ML estimates for known or invented materials (not first-principles results)

GaAsSb (Sb content 81.25%)/Ge interface, (110) orientation, at the in-plane lattice constant of Al$_{0.1875}$Ga$_{0.8125}$Sb; ML-HSE06 + spin-orbit coupling; predicted bandgap of the first layer 0.355 eV
Al0.25Ga0.75As/Al0.25Ga0.75As0.875Sb0.125 on GaAs0.625P0.375(001); ML-HSE06 + spin-orbit coupling; predicted bandgap of the first layer 1.70 eV
Al0.375Ga0.625Sb/In0.1875Al0.3125Ga0.5As0.375Sb0.625 on Al0.5625Ga0.4375Sb(001); ML-HSE06 + spin-orbit coupling; predicted bandgap of the first layer 1.01 eV
Ge/SiSn (Sn content 3.125%) interface, (001) orientation, at the in-plane lattice constant of Si; ML-HSE06 + spin-orbit coupling; predicted bandgap of the first layer 0.462 eV
HgZnSe (Hg content 25%)/ZnCdSe (Zn content 75%) interface, (001) orientation, at the in-plane lattice constant of In$_{0.3125}$Al$_{0.6875}$P; ML-HSE06 + spin-orbit coupling; predicted bandgap of the first layer 1.48 eV
InAsP (P content 56.25%)/In$_{0.3125}$Al$_{0.6875}$P$_{0.5625}$Sb$_{0.4375}$ interface, (110) orientation, at the in-plane lattice constant of GaAs; ML-HSE06 + spin-orbit coupling; predicted bandgap of the first layer 0.84 eV
InGaAs (In content 68.75%)/CdS interface, (001) orientation, at the in-plane lattice constant of GaSb; ML-HSE06 + spin-orbit coupling; predicted bandgap of the first layer 0.255 eV
In0.375Ga0.625As0.3125P0.6875/GaAs on GaAs(001); ML-HSE06 + spin-orbit coupling; predicted bandgap of the first layer 1.61 eV